A fitted model's guesses for known or invented materials (not calculations).

Ag(111) on Al-ended Ti2AlC(0001) (211 MAX structure) was studied in ML-r2SCAN+rVV10 (remark: this method failed a lab check), where its W_sep equals 2.35 J/m². Within ML-r2SCAN+rVV10, Ga(010) in contact with B-terminated Mo2B(001) (remark: this method failed a lab check) is found to have a W_sep of 2.68 J/m². Within ML-r2SCAN+rVV10, CoAl(110) in contact with AlPO4(10−12) (remark: this method failed a lab check) is found to have a W_sep of 0.66 J/m². Pb(001) in contact with LiYF4(112) was studied in ML-r2SCAN+rVV10 (remark: this method failed a lab check), where its W_sep equals 0.24 J/m². CoAl(110) in contact with Ti2N(111) was studied in ML-r2SCAN+rVV10 (remark: this method failed a lab check), where its W_sep equals 3.11 J/m². Within ML-r2SCAN+rVV10, Mg(0001) in contact with ThO2(110) (remark: this method failed a lab check) is found to have a W_sep of 0.89 J/m². Ag(001) in contact with ZnWO4(010) was studied in ML-r2SCAN+rVV10 (remark: this method failed a lab check), where its W_sep equals 0.68 J/m². Sr(111) in contact with Sr-terminated SrZrO3(010) was studied in ML-r2SCAN+rVV10 (remark: this method failed a lab check), where its W_sep equals 0.85 J/m². Within ML-r2SCAN+rVV10, Pd(111) in contact with BaO-terminated BaZrO3(001) (remark: this method failed a lab check) is found to have a W_sep of 1.03 J/m². Ni(001) in contact with PtSi(111) was studied in ML-r2SCAN+rVV10 (remark: this method failed a lab check), where its W_sep equals 3.73 J/m². Within ML-r2SCAN+rVV10, Pt(001) in contact with W-terminated W2B(001) (remark: this method failed a lab check) is found to have a W_sep of 6.17 J/m². Within ML-r2SCAN+rVV10, Rh(001) on TiO2-ended BaTiO3(001) (cubic perovskite structure) (remark: this method failed a lab check) is found to have a W_sep of 2.08 J/m². Ni(111) in contact with MoB2(01−12) was studied in ML-r2SCAN+rVV10 (remark: this method failed a lab check), where its W_sep equals 3.97 J/m². Cu(111) in contact with MgO(110) was studied in ML-r2SCAN+rVV10 (remark: this method failed a lab check), where its W_sep equals 1.75 J/m². Zn(0001) in contact with LiF(001) was studied in ML-r2SCAN+rVV10 (remark: this method failed a lab check), where its W_sep equals 0.28 J/m². Within ML-r2SCAN+rVV10, Cu(111) on Mo2C(101) (ζ-Fe2N structure) (remark: this method failed a lab check) is found to have a W_sep of 3.29 J/m².